Surrogate-model predictions

| Formula | Symmetry | System | Functional | Result |
|---|---|---|---|---|
| GaAs | - | complex of substitutional fluorine on the arsenic site and a gallium-on-arsenic antisite defect | surrogate HSE | pair binding energy ((F_As-Ga_As)• formed from F_As•• + Ga_As′, positive if bound) 0.94 eV |
| monoclinic InGaZnO₄ | P2/m | complex of substitutional fluorine on the oxygen site and substitutional potassium on the zinc site, ordered alloy structure | surrogate HSE | pair binding energy ((F_O-K_Zn)× formed from F_O• + K_Zn′, positive if bound) 0.88 eV |
| tetragonal GeO₂ | - | complex of substitutional calcium on the germanium site and an interstitial fluorine atom | ML-predicted HSE | pair binding energy (Fermi level at the conduction band minimum, positive if bound) -0.11 eV |
| β-Si₃N₄ | - | complex of the silicon vacancy and an interstitial potassium atom | ML-HSE | pair binding energy ((V_Si-Kᵢ)• formed from V_Si× + Kᵢ•, positive if bound) 1.45 eV |
| 3C-SiC | F-43m | Se on C's site next to a vacancy of Si | estimated HSE | pair binding energy ((Se_C-V_Si)• formed from Se_C•• + V_Si′, positive if bound) 3.52 eV |
| α-Al2O3 | R-3c | C on O's site next to interstitial Fe | ML-HSE | pair binding energy (neutral defects, positive if bound) 3.64 eV |
| HfZrO4 | Pc | Ti on Hf's site next to interstitial Be, an ordered alloy | surrogate HSE | pair binding energy ((Ti_Hf-Beᵢ)′′ formed from Ti_Hf′′ + Beᵢ×, positive if bound) 0.47 eV |
| monoclinic HfO₂ | P2₁/c | complex of an interstitial hydrogen atom and an interstitial lithium atom | ML-HSE | pair binding energy (Fermi level at the conduction band minimum, positive if bound) 0.06 eV |
| CuAu-type In₀.₅Ga₀.₅As | - | complex of substitutional lanthanum on the gallium site and substitutional oxygen on the arsenic site, ordered alloy structure | ML-predicted HSE | pair binding energy ((La_Ga-O_As)• formed from La_Ga× + O_As•, positive if bound) 0.91 eV |
| rutile TiO₂ | P4₂/mnm | complex of substitutional phosphorus on the titanium site and substitutional yttrium on the titanium site | surrogate HSE | pair binding energy ((P_Ti-Y_Ti)′ formed from P_Ti× + Y_Ti′, positive if bound) 0.21 eV |
| monoclinic ZrO₂ | P2₁/c | complex of substitutional calcium on the zirconium site and substitutional iron on the zirconium site | ML-estimated HSE | pair binding energy (neutral defects, positive if bound) 0.73 eV |
| rutile SnO₂ | P4₂/mnm | complex of substitutional calcium on the tin site and substitutional zinc on the tin site | ML-predicted HSE | pair binding energy ((Ca_Sn-Zn_Sn)′′′′ formed from Ca_Sn′′ + Zn_Sn′′, positive if bound) -1.5 eV |